Rough figures, taken from calculations and perturbed at random

- BN (F-43m, No. 216), pair made of a carbon atom occupying a boron lattice site and a hydrogen interstitial defect: approximate DFT-HSE06 Eb for (C(B)–H(i))^{0} formed from C(B)^{+} + H(i)^{-} (isolated defects minus complex) 3.14 eV
- GaAs (F-43m), Mo migration by the interstitial mechanism, zinc-blende, charge 0: approximate DFT-r2SCAN (remark: If the spin changes on the way, to 4 unpaired electrons, the barrier in r2SCAN could be as low as 1.26 eV; If the spin changes on the way, to 4 unpaired electrons, the barrier in HSE06 could be as low as 1.27 eV; If the spin changes on the way, to 2 unpaired electrons, the barrier in r2SCAN in the smaller cell could be as low as 1.69 eV) migration barrier for 3D diffusion 1.81 eV
- InGaZnO4 (P2/m), Al on Ga's site next to N on O's site, an ordered alloy: approximate DFT-HSE06 (remark: Al_Ga–N_O(+4) has rearranged away from the named sites; Al_Ga–N_O(+4) may not be converged) (4+/2+) charge transition level below the CBM 1.7 eV
- monoclinic HfO2, pair made of an aluminum atom occupying a hafnium lattice site and a tantalum atom occupying a hafnium lattice site: approximate DFT-HSE06 (remark: the host may rearrange around Al_Hf–Ta_Hf(+2)) (2+/+) charge transition level above the VBM 0.15 eV
- MgO, pair made of a nitrogen atom occupying an oxygen lattice site and a magnesium vacancy: approximate DFT-HSE06 (remark: N_O–v_Mg can rearrange into a lower defect) (2-/3-) charge transition level below the CBM 2.47 eV
- diamond cubic Si (Fd-3m), Al on Si's site next to interstitial Fe: approximate DFT-HSE06 (remark: at or just beyond a band edge in HSE06) acceptor ionization energy (0/-) 1.3 eV
- cubic BAs, pair made of a silicon atom occupying an arsenic lattice site and a boron vacancy: approximate DFT-HSE06 Eb for neutral defects (isolated defects minus complex) 1.56 eV
- diamond (C), pair made of a substitutional boron atom and the carbon self-interstitial: approximate DFT-HSE06 acceptor ionization energy (0/-) 1.94 eV
- GaN, pair made of a calcium atom occupying a gallium lattice site and a lithium interstitial defect: approximate DFT-HSE06 Eb for Fermi level at the valence band maximum (isolated defects minus complex) -0.03 eV
- HfZrO4 (Pc), La on Zr's site next to La on Zr's site, an ordered alloy: approximate DFT-HSE06 (remark: La_Zr–La_Zr(+1) has rearranged away from the named sites; the host may rearrange around La_Zr–La_Zr(+1); a lower state of La_Zr–La_Zr(+1) may be missing; La_Zr–La_Zr(0) has rearranged away from the named sites; the host may rearrange around La_Zr–La_Zr(0)) (+/0) charge transition level above the VBM 0.8 eV
- rocksalt ZrN, interstitial carbon diffusion: approximate DFT-r2SCAN migration barrier for 3D diffusion 2.25 eV
- β-Ga2O3, pair made of a fluorine atom occupying an oxygen lattice site and an iron atom occupying a gallium lattice site: approximate DFT-HSE06 (2+/+) charge transition level above the VBM 0.63 eV
- C-type Y2O3, pair made of a germanium atom occupying an yttrium lattice site and a silicon atom occupying an yttrium lattice site: approximate DFT-HSE06 (2+/0) charge transition level above the VBM 3.68 eV
- 4H-SiC (P6_3mc, No. 186), pair made of a carbon vacancy and a hydrogen interstitial defect: approximate DFT-HSE06 Eb for (V(C)–H(i))^{+} formed from V(C)^{0} + H(i)^{+} (isolated defects minus complex) 2.47 eV
- AlN, pair made of a beryllium atom occupying an aluminum lattice site and a gallium atom occupying an aluminum lattice site: approximate DFT-HSE06 acceptor ionization energy (0/-) 1.07 eV
- corundum Al2O3, interstitial gallium diffusion, q = +1: approximate DFT-HSE06 migration barrier for 3D diffusion 2.06 eV
- beta-Si3N4 (P6_3/m, No. 176), pair made of an oxygen atom occupying a nitrogen lattice site and a nitrogen vacancy: approximate DFT-HSE06 (remark: O_N–v_N(+4) may not be converged; at or just beyond a band edge in HSE06) (4+/2+) charge transition level above the VBM -0.31 eV
- monoclinic ZrO2, pair made of a nitrogen atom occupying an oxygen lattice site and a silicon atom occupying a zirconium lattice site: approximate DFT-HSE06 (remark: N_O–Si_Zr(+5) can rearrange into a lower defect; N_O–Si_Zr(+5) may not be converged) Eb for (N(O)–Si(Zr))^{5+} formed from N(O)^{5+} + Si(Zr)^{0} (isolated defects minus complex) 1.91 eV
- GaSb, vacancy-assisted diffusion of substitutional beryllium on gallium sites, q = -4: approximate DFT-HSE06 (remark: The guest and the vacancy have formal charges of one sign, so they may repel, and be kept together only by the definition) migration barrier for 3D diffusion 1.64 eV
- CaF2 (Fm-3m, No. 225), calcium divacancy: approximate DFT-HSE06 (remark: the host may rearrange around v_Ca–v_Ca(-2)) Eb for (V(Ca)–V(Ca))^{2-} formed from V(Ca)^{-} + V(Ca)^{-} (isolated defects minus complex) 1.32 eV
- MoS2 (P63/mmc), Al migration by the interstitial mechanism, bulk 2H, charge +1: approximate DFT-r2SCAN migration energy barrier Em parallel to the (0 0 1) plane 1.62 eV
- bixbyite In2O3, pair made of a magnesium atom occupying an indium lattice site and an indium vacancy: approximate DFT-HSE06 Eb for (Mg(In)–V(In))^{-} formed from Mg(In)^{-} + V(In)^{0} (isolated defects minus complex) -0.14 eV
- ZrSiO4 (I41/amd), P on Si's site next to Y on Zr's site: approximate DFT-HSE06 Eb for neutral defects (isolated defects minus complex) 5.96 eV
- Si2N2O (Cmc21), B on Si's site next to N on O's site: approximate DFT-HSE06 donor ionization energy (+/0) 5.45 eV